These calculated values have been blurred a little, so none is exact

compound; symmetry; case; theory; 0/-1 level relative to the VBM [eV]
diamond-cubic Ge; Fd-3m; nearest-neighbour pair of Ga occupying one Ge site and a single S atom replacing Ge; approximate HSE06; 0.28